Rough figures, taken from calculations and perturbed at random

{"compound": "bixbyite In2O3", "system": "Mg at an In site next to a Mo_In substitution", "method": "approximate HSE06", "remark": "at or just beyond a band edge in HSE06", "thermodynamic +1/0 level above the valence band [eV]": 3.31}
{"compound": "InGaZnO4", "space_group": "P2/m", "system": "single Mg atom replacing Zn with one F atom in an interstitial position as its nearest neighbour, an ordered alloy", "method": "approximate HSE06", "remark": "Mg_Zn–F_i(+1) can rearrange into a lower defect; Mg_Zn–F_i can rearrange into a lower defect; the host may rearrange around Mg_Zn–F_i(+1)", "transition level above valence band (+2/+1) [eV]": -0.24}
{"compound": "HfO2", "space_group": "Pca21", "system": "first-neighbour pair formed by F substituting for O and a single O vacancy", "method": "approximate HSE06", "pair binding energy at total charge +3 [eV]": -0.41}
{"compound": "zinc-blende GaAs", "system": "C-on-As substitution next to substitutional Ga on the As site", "method": "approximate HSE06", "energy lowering upon pairing, C_As(-1) + Ga_As(0) → C_As–Ga_As(-1) [eV]": 0.28}
{"compound": "monoclinic ZrO2", "system": "Ge_Zr-Hf_Zr complex", "method": "approximate HSE06", "complex binding energy for total charge +1 [eV]": 0.04}
{"compound": "α-GaN", "system": "B occupying one Ga site next to one B atom in place of a host Ga atom", "method": "approximate HSE06", "pair binding energy for a Fermi level at the valence band's top [eV]": 0.87}
{"compound": "SiC", "space_group": "P63mc", "system": "interstitially diffusing As, q = +3, 4H", "method": "approximate HSE06", "rate-limiting migration barrier (within the (0 0 1) plane) [eV]": 2.38}
{"compound": "Al2O3", "system": "Zn on interstitial sites with charge 0, θ-phase", "method": "approximate HSE06", "activation energy for migration (along [0 1 0]) [eV]": 0.45}
{"compound": "Hf0.5Zr0.5O2 in hafnia's polar orthorhombic form, with Hf and Zr in alternate (001) planes", "system": "N on O's site next to W on Hf's site", "method": "approximate HSE06", "remark": "a level of N_O–W_Hf may be missing", "transition level above valence band (+1/0) [eV]": 3.46}
{"compound": "alpha-quartz SiO2", "system": "N on O's site next to interstitial H", "method": "approximate HSE06", "binding energy (positive if they attract) (N_O(-1) + H_i(+1) → N_O–H_i(0)) [eV]": 3.66}
{"compound": "beta-Ga2O3", "system": "complex of the Li-on-Ga substitution and In occupying one Ga site at nearest-neighbour separation", "method": "approximate HSE06", "fixed-charge binding energy (q = 0) [eV]": -0.41}
{"compound": "wurtzite AlN", "system": "nearest-neighbour configuration of the N vacancy and a single C atom replacing N", "method": "approximate HSE06", "+2/+1 level relative to the VBM [eV]": 1.06}